Rough figures, taken from calculations and perturbed at random

According to approximate DFT (r2SCAN), interstitial N (Nᵢ) diffusion in O₂Zr (P4₂/nmc, #137) (tetragonal, 3+ charge state) (remark: The lowest form's or the saddle's largest moves, in the smaller cell and then in HSE06, add up to over 0.8 Å, so HSE06's value is less sure) has a migration barrier in all three dimensions of 0.64 eV. At the approximate DFT (r2SCAN) level, interstitial Ti (Tiᵢ) diffusion in HfO₄Zr (Pc, #7) (ordered ferroelectric, 4+ charge state) (remark: The lowest form's or the saddle's largest moves, in the smaller cell and then in HSE06, add up to over 0.8 Å, so HSE06's value is less sure) shows an Em along [1 0 0] of 2.94 eV. According to approximate hybrid DFT (HSE06), migration of the Ni_Zn–V_Zn pair in OZn (P6₃mc, #186) (wurtzite, 2- charge state, unpaired electrons: 2) has a migration barrier in the (0 0 1) plane of 1.5 eV. At the approximate DFT (r2SCAN) level, interstitial Ru (Ruᵢ) diffusion in Se₂W (P6₃/mmc, #194) (bulk 2H, neutral charge state, unpaired electrons: 2) shows a migration barrier in the (0 0 1) plane of 0.87 eV. According to approximate DFT (r2SCAN), interstitial W (Wᵢ) diffusion in O₄SiZr (I4₁/amd, #141) (zircon-type, 6+ charge state) has an Em along [0 0 1] of 1.9 eV. At the approximate DFT (r2SCAN) level, Co migration by the interstitial mechanism in LiTaO3 (R3c) (rhombohedral, charge +1, unpaired electrons: 2) shows a migration barrier in the (0 0 1) plane of 0.98 eV. According to approximate DFT (r2SCAN), interstitial Mo (Moᵢ) diffusion in AsGa (F4̄3m, #216) (zinc-blende, 2+ charge state, unpaired electrons: 2) (remark: If the spin changes on the way, to 4 unpaired electrons, the barrier in r2SCAN could be as low as 1.17 eV; If the spin changes on the way, to 4 unpaired electrons, the barrier in HSE06 could be as low as 1.20 eV) has a migration barrier in all three dimensions of 1.36 eV. According to approximate DFT (r2SCAN), Au migration by the interstitial mechanism in HfO2 (Pca21) (polar orthorhombic, charge -1) (remark: In r2SCAN a form with the displaced host atom further from the guest, or the host further rearranged, lies up to 0.1 eV below the lowest compact form) has an Em along [0 0 1] of 0.91 eV. At the approximate hybrid DFT (HSE06) level, interstitial Zr (Zrᵢ) diffusion in O₃SrTi (I4/mcm, #140) (tetragonal, 4+ charge state) shows a migration barrier in all three dimensions of 3.08 eV. At the approximate hybrid DFT (HSE06) level, interstitial Na (Naᵢ) diffusion in CaF₂ (Fm3̄m, #225) (fluorite-type, 1+ charge state) shows a migration barrier in all three dimensions of 2.82 eV. According to approximate DFT (r2SCAN), Br migration by the interstitial mechanism in ZnS (F-43m) (zinc-blende, charge -1) has a migration barrier in all three dimensions of 0.56 eV. According to approximate DFT (r2SCAN), migration of the P_Te–V_Te pair in TeZn (F4̄3m, #216) (zinc-blende, 1+ charge state) has a migration barrier in all three dimensions of 2.34 eV. According to approximate DFT (r2SCAN), interstitial Sb (Sbᵢ) diffusion in BeO (P6₃mc, #186) (wurtzite, 3+ charge state) (remark: In r2SCAN a form with the displaced host atom further from the guest, or the host further rearranged, lies up to 0.1 eV below the lowest compact form) has a migration barrier in all three dimensions of 2.53 eV. At the approximate DFT (r2SCAN) level, interstitial Ag (Agᵢ) diffusion in InP (F4̄3m, #216) (zinc-blende, 1+ charge state) shows a migration barrier in all three dimensions of 0.19 eV. At the approximate DFT (r2SCAN) level, interstitial Fe (Feᵢ) diffusion in GeSi (F4̄3m, #216) (ordered zinc-blende, neutral charge state, unpaired electrons: 2) (remark: The search reached its limit of time before it had tried every likely hop, so a lower path is likelier than usual) shows a migration barrier in all three dimensions of 0.46 eV. According to approximate DFT (r2SCAN), migration of the Mg_Ga–V_Ga pair in GaSb (F4̄3m, #216) (zinc-blende, 4- charge state) (remark: The guest and the vacancy have formal charges of one sign, so they may repel, and be kept together only by the definition; In r2SCAN a form with the empty site further from the guest, or the host further rearranged, lies up to 0.1 eV below the lowest compact form; The r2SCAN search in 128 sites also met a path whose top is at only about 1.6 eV) has a migration barrier in all three dimensions of 2.34 eV. According to approximate hybrid DFT (HSE06), interstitial Ar (Arᵢ) diffusion in La₂O₃ (P3̄m1, #164) (hexagonal, neutral charge state) has a migration barrier in the (0 0 1) plane of 0.69 eV. At the approximate DFT (r2SCAN) level, migration of the Sn_Si–V_Si pair in Si (Fd3̄m, #227) (diamond-cubic, 1- charge state, unpaired electrons: 1) shows a migration barrier in all three dimensions of 1.47 eV. According to approximate DFT (r2SCAN), interstitial N (Nᵢ) diffusion in Ge (Fd3̄m, #227) (diamond-cubic, 1+ charge state) (remark: The final single points moved r2SCAN's barrier by -0.13 eV, so it depends on the k-points, or on which electronic state a run finds) has a migration barrier in all three dimensions of 0.61 eV. At the approximate DFT (r2SCAN) level, interstitial Ar (Arᵢ) diffusion in C (Fd3̄m, #227) (diamond-cubic, neutral charge state) (remark: At the highest saddle the closed shell isn't the lowest electronic state) shows a migration barrier in all three dimensions of 2.99 eV. At the approximate DFT (r2SCAN) level, Si migration by the vacancy mechanism in TiC (Fm-3m) (rock-salt, on Ti's site, paired with a vacancy of Ti) (remark: The C atoms round a vacancy of Ti can bond to each other in many ways, of which a search meets only some) shows a migration barrier in all three dimensions of 5.54 eV. According to approximate DFT (r2SCAN), interstitial Ca (Caᵢ) diffusion in BN (F4̄3m, #216) (zinc-blende, 2+ charge state) (remark: In r2SCAN a form with the displaced host atom further from the guest, or the host further rearranged, lies up to 0.3 eV below the lowest compact form) has a migration barrier in all three dimensions of 2.14 eV. According to approximate hybrid DFT (HSE06), migration of the C_O–V_O pair in GeO₂ (P4₂/mnm, #136) (rutile, neutral charge state, unpaired electrons: 2) (remark: In HSE06 the form with 0 unpaired electrons is 0.08 eV lower, and its own barrier is 2.84 eV) has a migration barrier in all three dimensions of 2.62 eV. At the approximate DFT (r2SCAN) level, interstitial C (Cᵢ) diffusion in N₄Si₃ (P6₃/m, #176) (β-phase, 2- charge state) shows an Em along [0 0 1] of 1.3 eV.